| Compound | Symmetry | Functional | Atomic volume [A^3/atom] |
|---|---|---|---|
| Ba1 C1 Ni1 | #129 | ML-r2SCAN+rVV10 | 20.9 |
| Sr5S2I6 | C2/m | ML-r2SCAN+rVV10 | 39.6 |
| Al31 As32 In1 | #215 | ML-r2SCAN meta-GGA | 23.0 |
| C36H22V10 | P-1 | ML-r2SCAN+rVV10 | 9.08 |
| Pd2AuBi | Pmma | ML-r2SCAN meta-GGA | 18.8 |
| Cs1 I5 Sn2 | #140 | ML-r2SCAN+rVV10 | 41.0 |
| SO (sulfur monoxide) | #55 | ML-r2SCAN+rVV10 | 17.8 |
| As1 Pd1 Sc4 | #124 | ML-r2SCAN meta-GGA | 20.6 |
| Zn2GeS4 | I-4 | ML-r2SCAN+rVV10 | 20.6 |
| Cs1 Pd4 Sb2 Sn2 | #123 | ML-r2SCAN meta-GGA | 25.2 |
| Mg16BiSi7O31F | Pm | ML-PBE0 | 10.4 |
| Ba1 Ge4 Hf4 N14 Th2 | #166 | ML-r2SCAN meta-GGA | 14.1 |
| Hf3 Ho2 Si3 Y1 | #162 | ML-r2SCAN meta-GGA | 21.9 |
| Mn6 Pt1 Si1 | #187 | ML-r2SCAN meta-GGA | 13.8 |
| Ga3 Mg1 Tl2 | #191 | ML-r2SCAN meta-GGA | 22.8 |
| H2 I8 Pu1 Rb1 | #186 | ML-r2SCAN+rVV10 | 40.1 |
| Hf1 K1 Li1 O6 Te1 | #146 | ML-r2SCAN+rVV10 | 12.1 |
| Hf1 Pd2 Si3 | #10 | ML-r2SCAN meta-GGA | 15.7 |
| Gd7 O16 Os1 Sc8 | #160 | ML-r2SCAN meta-GGA | 15.0 |
| Ni4 P3 Sb1 Y2 | #115 | ML-r2SCAN meta-GGA | 15.5 |
| Ag1 Fr1 O1 | #198 | ML-r2SCAN+rVV10 | 25.8 |
| Fe1 N3 Y2 | #71 | ML-r2SCAN meta-GGA | 12.8 |
| O12 Pb2 Sn1 Ti3 | #16 | ML-r2SCAN+rVV10 | 11.7 |
| Au1 Ge4 In5 Mo1 Rh4 | #92 | ML-r2SCAN meta-GGA | 18.3 |